Estimated by a model fitted to DFT

With ML-estimated r2SCAN+rVV10, we obtain for Fm-3m K2PtCl6(111) on Fm-3m Rb2PtCl6(111) a separation work of 0.34 J/m2.
Calculations on Im-3m Li(100) on I41/a BaMoO4(112) with ML-estimated r2SCAN+rVV10 (remark: this method failed a lab check: work of separation) yield a separation work of 1.16 J/m2.
Calculations on body-centered cubic Mo(110) on top of GdFeO3-type SrRuO$_3$(010) with ML-estimated r2SCAN+rVV10 yield a separation work of 4.26 J/m2.
Calculations on tetragonal Ti$_5$Te$_4$(100) on top of tetragonal CuGaS$_2$(110) with ML-estimated r2SCAN+rVV10 (remark: this method failed a lab check: work of separation) yield a separation work of 0.63 J/m2.
With ML-estimated r2SCAN+rVV10, we obtain for orthorhombic Sr$_2$Sn(001) on top of tetragonal PrOBr(001) a separation work of 0.36 J/m2.
Calculations on orthorhombic GeSe(100) on top of β-Zr$_2$N$_2$S(0001) with ML-estimated r2SCAN+rVV10 yield a separation work of 0.53 J/m2.
With ML-estimated r2SCAN+rVV10, we obtain for R-3m PtTe(0001) on P-31m SrSb2O6(11-20) (remark: this method failed a lab check: work of separation) a separation work of 0.4 J/m2.
With ML-estimated r2SCAN+rVV10, we obtain for P-3m1 La2O3(0001) on R-3 YI3(0001) a separation work of 0.26 J/m2.
Calculations on Im-3m Cs(110) on Fm-3m YH2(111) with ML-estimated r2SCAN+rVV10 yield a separation work of 0.34 J/m2.
With ML-estimated r2SCAN+rVV10, we obtain for FeB-type ZrGe(001) on top of tetragonal Pt$_2$Si(112) a separation work of 2.65 J/m2.
With ML-estimated r2SCAN+rVV10, we obtain for R-3m NaLuS2(10-14) on Pm-3m ScF3(100) a separation work of 0.81 J/m2.
With ML-estimated r2SCAN+rVV10, we obtain for Fd-3m LuIr2(100) on P-31m CaSb2O6(10-12) (remark: this method failed a lab check: work of separation) a separation work of 3.18 J/m2.
Calculations on Ni(111) deposited on GaN(10−10) (wurtzite type) with ML-estimated r2SCAN+rVV10 (remark: this method failed its lab check) yield an ideal work of separation (W$_{sep}$) of 2.55 J/m2.
With ML-estimated r2SCAN+rVV10, we obtain for hexagonal Pr(0001) on top of orthorhombic Ag$_2$SO$_4$(001) (remark: this method failed a lab check: work of separation) a separation work of 2.48 J/m2.
Calculations on hexagonal Cd(10-10) on top of trigonal SrZn$_2$P$_2$(10-11) with ML-estimated r2SCAN+rVV10 (remark: this method failed a lab check: work of separation) yield a separation work of 0.69 J/m2.
With ML-estimated r2SCAN+rVV10, we obtain for I4/mmm In(110) on Pnma MoGe2(001) a separation work of 2.49 J/m2.
Calculations on rutile-type RuO$_2$(110) on top of trigonal HfS$_2$(0001) with ML-estimated r2SCAN+rVV10 (remark: this method failed a lab check: work of separation) yield a separation work of 0.37 J/m2.
Calculations on tetragonal TiGa$_3$(001) on top of t-HfO$_2$(100) with ML-estimated r2SCAN+rVV10 (remark: this method failed a lab check: work of separation) yield a separation work of 1.62 J/m2.
With ML-estimated r2SCAN+rVV10, we obtain for cubic PmPo(100) on top of monoclinic Y$_2$SiO$_5$(10-1) (remark: this method failed a lab check: work of separation) a separation work of 1.09 J/m2.
Calculations on C49 ZrSi$_2$(001) on top of tetragonal Ta$_2$Se(001) with ML-estimated r2SCAN+rVV10 yield a separation work of 0.53 J/m2.
Calculations on cubic InSb(100) on top of orthorhombic Na$_2$PtO$_2$(001) with ML-estimated r2SCAN+rVV10 yield a separation work of 0.65 J/m2.
Calculations on tetragonal BiOF(001) on top of orthorhombic MoO$_3$(100) with ML-estimated r2SCAN+rVV10 yield a separation work of 0.28 J/m2.
Calculations on cubic RuAl(100) on top of cubic LaRh$_2$(111) with ML-estimated r2SCAN+rVV10 yield a separation work of 3.67 J/m2.
Calculations on orthorhombic V$_6$Si$_5$(010) on top of body-centered cubic K(100) with ML-estimated r2SCAN+rVV10 yield a separation work of 1.06 J/m2.